Estimates, from a fitted model

# ML-estimated highest optical phonon frequency [cm^-1]; ML-estimated volume per atom [Å³]; ML-estimated shear modulus [GPa]; ML-estimated formation enthalpy [eV/atom]
Li₁.₉₈Na₀.₀₂S, 406, 15.7, 32.2, -1.53
HAgMoO₄ [F4̄3m], 1768, 12.7, 11.9, -1.39
Ag₃In₃Te₁₀ [P1̄], 174, 31, 13.0, -0.21
F₃W [C2/c], 578, 13.7, 22.0, -2.32
Ce₀.₇Eu₀.₃S₁.₉₂₅ [Fm3̄m], 353, 22, 35.4, -2.06
KGa₂Se₂, 279, 27, 14.4, -0.95
NaTeCNO₄, 1822, 13.9, 15.6, -1.11
Zr₄MgFeO₁₀, 757, 11.7, 72, -3.35
Er₄Ti(SeS)₄, 338, 23, 32.6, -1.97
LiCo₀.₈Mn₁.₂O₄, 669, 9.8, 56, -1.90
CuHgIO [Pbam], 560, 23, 11.8, -0.47
KY8Ge3, 202, 28, 30.9, -0.58
Ba₀.₉₅Sr₀.₀₅Fe₁.₇₉Se₃, 289, 25, 15.1, -1.06
La₃Mo(ClSe₂)₃, 333, 25, 22.8, -1.82
MnGaS₃, 430, 19.8, 24.5, -0.92
Sr₃PN, 358, 25, 39.9, -1.03